Estimated by a model fitted to DFT

{"formula": "P-3m1 Ta2C(0001) on Fm-3m NiSi2(110)", "xc": "ML-r2SCAN+rVV10", "work of separation per unit area [J/m²]": 4.32}
{"formula": "film of cubic CdSe(110) on tetragonal Ba₂ZrO₄(110)", "xc": "ML-r2SCAN+rVV10", "work of separation per unit area [J/m²]": 0.63}
{"formula": "film of hexagonal V₂AlC(0001) on monoclinic NbSe₃(001)", "xc": "ML-r2SCAN+rVV10", "work of separation per unit area [J/m²]": 3.17}
{"formula": "I4/m Nb5Se4(100) on P21/m MoTe2(001)", "xc": "ML-r2SCAN+rVV10", "work of separation per unit area [J/m²]": 0.22}
{"formula": "Fm-3m Ir(111) on I4/mmm Pt2Si(101)", "xc": "ML-r2SCAN+rVV10", "work of separation per unit area [J/m²]": 3.42}
{"formula": "P63/mmc PtSb(10-11) on R-3m SrNiF6(11-20)", "xc": "ML-r2SCAN+rVV10", "remark": "this method failed a lab check: work of separation", "work of separation per unit area [J/m²]": 1.23}
{"formula": "film of cubic PtAl(100) on tetragonal TiAlN₂(001) [rock salt (100)]", "xc": "ML-r2SCAN+rVV10", "work of separation per unit area [J/m²]": 2.16}
{"formula": "film of fcc Rh(100) on tetragonal MnPd(110)", "xc": "ML-r2SCAN+rVV10", "work of separation per unit area [J/m²]": 4.21}
{"formula": "film of fcc Co(100) on tetragonal XeIF₇(001)", "xc": "ML-r2SCAN+rVV10", "remark": "this method failed a lab check: work of separation", "work of separation per unit area [J/m²]": 0.36}
{"formula": "film of hexagonal Ru(101̄1) on C40 NbGe₂(101̄0)", "xc": "ML-r2SCAN+rVV10", "work of separation per unit area [J/m²]": 4.53}
{"formula": "NaF(110) with a Ti(0001) overlayer", "xc": "ML-r2SCAN+rVV10", "remark": "this method failed a lab check: a work of adhesion's change between two substrates", "interface separation energy [J/m²]": 1.41}
{"formula": "P21/m TaSe3(10-1) on Fm-3m Ni(111)", "xc": "ML-r2SCAN+rVV10", "work of separation per unit area [J/m²]": 1.28}
{"formula": "film of orthorhombic PdSi(101) on trigonal SrZn₂P₂(0001)", "xc": "ML-r2SCAN+rVV10", "remark": "this method failed a lab check: work of separation", "work of separation per unit area [J/m²]": 1.33}
{"formula": "Pm-3n V3Si(100) on Cmcm Pd3S(111)", "xc": "ML-r2SCAN+rVV10", "work of separation per unit area [J/m²]": 4.35}
{"formula": "film of rhombohedral Sb(0001) on hexagonal HfB₂(112̄0)", "xc": "ML-r2SCAN+rVV10", "work of separation per unit area [J/m²]": 1.47}
{"formula": "film of tetragonal PdHg(101) on tetragonal RbN₃(100)", "xc": "ML-r2SCAN+rVV10", "remark": "this method failed a lab check: work of separation", "work of separation per unit area [J/m²]": 0.44}
{"formula": "film of rhombohedral NdAlO₃(011̄2) on tetragonal ZnGeP₂(100)", "xc": "ML-r2SCAN+rVV10", "work of separation per unit area [J/m²]": 1.46}
{"formula": "film of rhombohedral MoS₂(0001) on orthorhombic Si₂N₂O(100)", "xc": "ML-r2SCAN+rVV10", "work of separation per unit area [J/m²]": 0.33}
{"formula": "film of α-CdP₂(100) on spinel MgIn₂S₄(100)", "xc": "ML-r2SCAN+rVV10", "work of separation per unit area [J/m²]": 0.75}
{"formula": "film of bcc Li(100) on cubic CoGa(111)", "xc": "ML-r2SCAN+rVV10", "work of separation per unit area [J/m²]": 2.62}
{"formula": "film of rhombohedral Ba₂BiSbO₆(112̄0) on tetragonal Ba₂CaWO₆(112)", "xc": "ML-r2SCAN+rVV10", "work of separation per unit area [J/m²]": 2.27}
{"formula": "P-6m2 LiPd(10-10) on Fm-3m Rh(100)", "xc": "ML-r2SCAN+rVV10", "work of separation per unit area [J/m²]": 3.99}
{"formula": "film of cubic Laves phase HfMo₂(111) on rhombohedral B₆P(0001)", "xc": "ML-r2SCAN+rVV10", "remark": "this method failed a lab check: work of separation", "work of separation per unit area [J/m²]": 5}
{"formula": "film of rhombohedral Sb₂Te₂Se(0001) on tetragonal K₂PdCl₄(100)", "xc": "ML-r2SCAN+rVV10", "work of separation per unit area [J/m²]": 0.16}
{"formula": "film of cubic LaS(100) on cubic LiI(110)", "xc": "ML-r2SCAN+rVV10", "remark": "this method failed a lab check: work of separation", "work of separation per unit area [J/m²]": 0.43}
{"formula": "film of hexagonal AlN(0001)A on cubic SrMnO₃(110)", "xc": "ML-r2SCAN+rVV10", "work of separation per unit area [J/m²]": 3.27}
{"formula": "film of orthorhombic Ru₂Si(001) on L12 NbRh₃(100)", "xc": "ML-r2SCAN+rVV10", "work of separation per unit area [J/m²]": 4.63}
{"formula": "film of antiperovskite Ti₃AlC(100) on orthorhombic Cu₂SnTe₃(010)", "xc": "ML-r2SCAN+rVV10", "work of separation per unit area [J/m²]": 2.17}
{"formula": "film of monoclinic Ni₃Sn₄(100) on cubic CeO₂(110)", "xc": "ML-r2SCAN+rVV10", "remark": "this method failed a lab check: work of separation", "work of separation per unit area [J/m²]": 1.6}
{"formula": "I4/mmm TiH2(101) on Pnma IrSi(010)", "xc": "ML-r2SCAN+rVV10", "work of separation per unit area [J/m²]": 3.06}
{"formula": "film of orthorhombic V₂B₃(010) on CsCl-type HoHg(100)", "xc": "ML-r2SCAN+rVV10", "work of separation per unit area [J/m²]": 3.29}
{"formula": "P63/mmc Tl(0001) on P213 CoSi(111)", "xc": "ML-r2SCAN+rVV10", "work of separation per unit area [J/m²]": 2.03}